Estimates, from a fitted model

Columns: ML-estimated room-temperature resistivity [μΩ cm]; ML-estimated room-temperature thermal conductivity [W/(m K)]; ML-estimated Youngs modulus [GPa]; ML-estimated mean atomic volume [Å^3]
Eu2Al3Ni is 79 12 90 21.4
Bi-Ga compound Bi₂Ga is 69 13 37 28.7
chromium manganese telluride Cr₂MnTe₄ is 672 1.6 61 24.8
hafnium nickel oxide Hf₄Ni₂O is 212 2.9 180 15.68
Ho-Ni-Mg compound Ho₂Ni₂Mg is 39.3 20 79 20.2
holmium nickel silicide HoNiSi₃ is 35.9 25 190 16.22
TbZr is 70 13 69 27.5
Be2Sb2CrAs4Sn2 is 121 2.7 90 21.4
praseodymium chromium antimonide PrCrSb₃ is 105 8 80 24.5
Ga(FeB)2 is 125 16 250 9.49